Surrogate-model predictions for materials that may not exist (not calculations).

With an ML model of the study of adsorption in HSE06 (starting from r2SCAN+rVV10's structures), we obtain for a (011̄5) slab of rhombohedral Sm₂As₂Se (R3̄m) an energy of adsorption of CO from the Heyd–Scuseria–Ernzerhof (HSE06) functional of -0.52 eV.